ML-r²SCAN gives PtSi₃ deposited on a-ZrO₂, interfacial oxygen 7 nm⁻² (remark: a learned potential made the glass) a unrelaxed work of separation of 3.11 J/m². ML-r²SCAN gives Ca3Y on amorphous HfO2 (remark: a learned potential made the glass) a unrelaxed work of separation of 3.18 J/m². ML-r²SCAN gives CrRu deposited on a-Al₂O₃ (remark: a learned potential made the glass) a unrelaxed work of separation of 2.05 J/m². ML-r²SCAN predicts that crystalline BaPb deposited on a-ZrO₂, interfacial oxygen 7 nm⁻² (remark: a learned potential made the glass) has a unrelaxed work of separation of 2.97 J/m². ML-r²SCAN gives crystalline Nb₃ZrC₄ deposited on a-ZrO₂ (remark: a learned potential made the glass) a unrelaxed work of separation of 1.84 J/m². ML-r²SCAN gives crystalline Ti3ScN4 on amorphous HfO2 with 7 O/nm² between them (remark: a learned potential made the glass) a unrelaxed work of separation of 4.62 J/m². ML-r²SCAN gives Nb₃Ru deposited on a-HfO₂, interfacial oxygen 2 nm⁻² (remark: a learned potential made the glass) a unrelaxed work of separation of 3.27 J/m². ML-r²SCAN predicts that largely disordered IrMg deposited on a-Al₂O₃, interfacial oxygen 7 nm⁻² (remark: a learned potential made the glass) has a unrelaxed work of separation of 3.40 J/m². ML-r²SCAN predicts that crystalline Ta₃V deposited on a-HfO₂, interfacial oxygen 7 nm⁻² (remark: a learned potential made the glass) has a unrelaxed work of separation of 2.70 J/m². ML-r²SCAN predicts that largely disordered TiZr on amorphous Al2O3 with 7 O/nm² between them (remark: a learned potential made the glass) has a unrelaxed work of separation of 2.63 J/m². ML-r²SCAN predicts that Y₃Tl deposited on a-ZrO₂ (remark: a learned potential made the glass) has a unrelaxed work of separation of 4.20 J/m². ML-r²SCAN predicts that PtW deposited on a-HfO₂ (remark: a learned potential made the glass) has a unrelaxed work of separation of 2.36 J/m².